Machine-learning estimates, not calculations

estimated r²SCAN+rVV10 predicts that Immm LiC(101) on P-31m CdAs2O6(10-11) has a work of separation of 0.7 J/m².
estimated r²SCAN+rVV10 gives the CoAl(110)/NiMnSb(111) interface a work of separation of 3.4 J/m².
estimated r²SCAN+rVV10 predicts that I4/mmm Li2CN2(101) on R-3c Fe2O3(10-11) has a work of separation of 1.1 J/m².
estimated r²SCAN+rVV10 predicts that the Ti3InN(110)/Cr3Si(100) interface has a work of separation of 4.7 J/m².